Machine-learning estimates, not calculations

Im-3m Li(100) on C2/m In2Si2O7(110) by ML-r²SCAN+rVV10 (remark: this method failed a lab check: work of separation) -> work of separation W_sep 2.36 J/m2
film of cubic SrTl(100) on tetragonal CdGeAs₂(100) by ML-r²SCAN+rVV10 (remark: this method failed a lab check: work of separation) -> work of separation W_sep 1.71 J/m2
film of β-W(110) on β-Ta₂N(10-10) by ML-r²SCAN+rVV10 -> work of separation W_sep 4.65 J/m2
film of hexagonal PtSn(10-10) on monoclinic ZrTe₃(10-1) by ML-r²SCAN+rVV10 -> work of separation W_sep 0.91 J/m2
film of orthorhombic MoP₂(021) on α-Ta(110) by ML-r²SCAN+rVV10 -> work of separation W_sep 4.19 J/m2
film of cubic LaMg(100) on cubic FeNi₃(100) by ML-r²SCAN+rVV10 -> work of separation W_sep 3.36 J/m2
P63/mmc CuS(0001) on R-3m RbLaO2(0001) by ML-r²SCAN+rVV10 (remark: this method failed a lab check: work of separation) -> work of separation W_sep 0.58 J/m2
film of TaN(10-11) (P-62m) on monoclinic CoGe(110) by ML-r²SCAN+rVV10 -> work of separation W_sep 3.22 J/m2
film of hexagonal LaGa₂(0001) on cubic CuCl(110) by ML-r²SCAN+rVV10 (remark: this method failed a lab check: work of separation) -> work of separation W_sep 2.13 J/m2
Au(001) on top of B-terminated ReB₂(0001) (rhenium diboride type) by ML-r²SCAN+rVV10 (remark: this method has passed no lab check, and failed one on pairs that react) -> work of separation W_sep 1.78 J/m2
Pnma Ni3B(010) on I4/mmm TaNi2(001) by ML-r²SCAN+rVV10 -> work of separation W_sep 4.83 J/m2
Ni(001) on TaSi2(11−21) (C40 structure) by ML-r²SCAN+rVV10 (remark: this method has passed no lab check, and failed one on pairs that react) -> work of separation W_sep 4.77 J/m2
film of hexagonal Li₃P(0001) on cubic SrF₂(111) by ML-r²SCAN+rVV10 -> work of separation W_sep 0.97 J/m2
film of D88 Ti₅Si₃(10-10) on tetragonal Ta₂Se(001) by ML-r²SCAN+rVV10 -> work of separation W_sep 1.99 J/m2
film of orthorhombic CaAg(010) on hexagonal WC(10-11) by ML-r²SCAN+rVV10 -> work of separation W_sep 1.94 J/m2
film of tetragonal WSi₂(001) on cubic Co₂MnGa(100) by ML-r²SCAN+rVV10 -> work of separation W_sep 4.62 J/m2
P-62m Pd2Si(0001) on P63/mmc TaS2(0001) by ML-r²SCAN+rVV10 -> work of separation W_sep 1.64 J/m2
film of tetragonal Nb₃Si₂(100) on orthorhombic Pd₇Se₄(010) by ML-r²SCAN+rVV10 -> work of separation W_sep 3.72 J/m2
film of cubic Laves phase YNi₂(111) on cubic MgPd(111) by ML-r²SCAN+rVV10 -> work of separation W_sep 2.9 J/m2
film of cubic HoTl(110) on D03 LaMg₃(110) by ML-r²SCAN+rVV10 -> work of separation W_sep 1.94 J/m2
film of orthorhombic YGe(010) on hexagonal MgTe(10-10) by ML-r²SCAN+rVV10 (remark: this method failed a lab check: work of separation) -> work of separation W_sep 0.91 J/m2
Im-3m Fe(100) on Pa-3 PdAs2(100) by ML-r²SCAN+rVV10 -> work of separation W_sep 2.78 J/m2
Cr(110) on top of Si₃N₄(10−10) (α-silicon nitride structure) by ML-r²SCAN+rVV10 (remark: this method failed its lab check) -> work of separation W_sep 2.65 J/m2
Im-3m Na(110) on Pbcn V2C(110) by ML-r²SCAN+rVV10 -> work of separation W_sep 1.18 J/m2
film of cubic CoSi(100) on cubic InAs(100) by ML-r²SCAN+rVV10 (remark: this method failed a lab check: work of separation) -> work of separation W_sep 2.05 J/m2
Pm-3m Ni3Ge(110) on P4/mmm FeNi(101) by ML-r²SCAN+rVV10 -> work of separation W_sep 4.26 J/m2
Fd-3m La2Zr2O7(110) on I-42d CuAlSe2(110) by ML-r²SCAN+rVV10 -> work of separation W_sep 0.89 J/m2
film of B2 ErMg(100) on cubic Si(100) by ML-r²SCAN+rVV10 (remark: this method failed a lab check: work of separation) -> work of separation W_sep 3.86 J/m2
film of tetragonal Fe₂B(101) on orthorhombic LaRh(010) by ML-r²SCAN+rVV10 -> work of separation W_sep 2.55 J/m2
film of ε-Cu₁₅Si₄(100) on tetragonal SnO₂(100) by ML-r²SCAN+rVV10 (remark: this method failed a lab check: work of separation) -> work of separation W_sep 1.44 J/m2
film of β-Ta₂N(10-10) on orthorhombic Mo₂C(010) by ML-r²SCAN+rVV10 -> work of separation W_sep 7.01 J/m2
Co(0001) on top of TaC(110) (rock salt type) by ML-r²SCAN+rVV10 (remark: this method has passed no lab check, and failed one on pairs that react) -> work of separation W_sep 4.5 J/m2